AuAsS (Pca2<sub>1</sub>, #29), Br<sub>S</sub> by ML-r2SCAN+rVV10 with HSE06 band edges (remark: further charges may be stable) → (0/−1) defect level above the top of the valence band 0.7 eV
NbTi<sub>2</sub>O<sub>6</sub> (C2/m, #12) by ML-r2SCAN+U (remark: without LO-TO splitting) → maximum zone-center phonon frequency (no LO-TO splitting) 772 cm⁻¹
Cu<sub>5</sub>Ni<sub>3</sub>Au (I4mm, #107) by ML-r2SCAN → electrical resistivity at 300 K 5 μΩ cm
monolayer SnSe on Fe(110) by ML-r2SCAN+rVV10 → work per unit area to rigidly separate the interface 3.1 J m⁻²